Machine-learning estimates for known or invented materials

We ran ML-r2SCAN on tetragonal NbAuAl intermetallic [I4mm, No. 107] and found that its minimum unscreened plasma energy over polarizations is 3.22 eV.
When tetragonal La2RhAu3Sn4 intermetallic [P-4m2, No. 115] is calculated with ML-r2SCAN, the minimum unscreened plasma energy over polarizations is 3.43 eV.
We ran ML-r2SCAN on Sr3Ag2Ge9 [Immm] and found that its minimum unscreened plasma energy over polarizations is 2.65 eV.
We ran ML-r2SCAN on tetragonal TiTaPt2 intermetallic [P4/mmm, No. 123] and found that its minimum unscreened plasma energy over polarizations is 5.78 eV.
When Cr2MnSi [Immm] is calculated with ML-r2SCAN, the minimum unscreened plasma energy over polarizations is 2.25 eV.
We ran ML-r2SCAN on Y3Sc9SnS12 [C2/m] and found that its minimum unscreened plasma energy over polarizations is 3.69 eV.
We ran ML-r2SCAN on triclinic Na16Al3GeAu12 [P1, No. 1] and found that its minimum unscreened plasma energy over polarizations is 1.86 eV.
When orthorhombic V12CrSn3 intermetallic [Pmmm, No. 47] is calculated with ML-r2SCAN, the minimum unscreened plasma energy over polarizations is 1.78 eV.
When Zr4Pt [R-3m] is calculated with ML-r2SCAN, the minimum unscreened plasma energy over polarizations is 3.73 eV.
We ran ML-r2SCAN on Sr2RhAl2 [P-3m1] and found that its minimum unscreened plasma energy over polarizations is 2.25 eV.
We ran ML-r2SCAN on orthorhombic Pr3Mg6Al4Ir2 intermetallic [Pmc2_1, No. 26] and found that its minimum unscreened plasma energy over polarizations is 1.83 eV.
We ran ML-r2SCAN on tetragonal lanthanum platinum tin antimonide (La2Pt4SnSb3) [P-4m2, No. 115] and found that its minimum unscreened plasma energy over polarizations is 3.23 eV.